Machine-learning estimates, not calculations

Q: What does ML-predicted r2SCAN+rVV10 give for Sr(111)/V-ended V2AlC(0001) (remark: this method has passed no lab check, and failed one on pairs that react)?
A: The W_sep is 1.9 J/m^2.

Task: estimate the ML-predicted r2SCAN+rVV10 result for the tetragonal ZrSiS(001)/NaCl-type NaI(100) interface (remark: this method failed a lab check: work of separation).
Answer: W_sep 0.2 J/m^2

Task: estimate the ML-predicted r2SCAN+rVV10 result for Fm-3m Au(110) on P-62m Pd2Si(10-10).
Answer: W_sep 2.6 J/m^2

Q: What does ML-predicted r2SCAN+rVV10 give for the tetragonal WSi2(001)/CsCl-type ErMg(100) interface?
A: The W_sep is 3.7 J/m^2.

Task: estimate the ML-predicted r2SCAN+rVV10 result for Y(0001)/CaMoO4(112) (remark: this method failed a lab check: a work of adhesion's change between two substrates).
Answer: W_sep 3 J/m^2

Task: estimate the ML-predicted r2SCAN+rVV10 result for the cubic YB6(111)/hexagonal MoC(10-10) interface.
Answer: W_sep 3.8 J/m^2

Task: estimate the ML-predicted r2SCAN+rVV10 result for I41/amd Zr9S2(001) on Ia-3 Sc2O3(100) (remark: this method failed a lab check: work of separation).
Answer: W_sep 2.1 J/m^2

Q: What does ML-predicted r2SCAN+rVV10 give for the MAX-phase Zr2InN(0001)/fcc Cu(111) interface?
A: The W_sep is 4 J/m^2.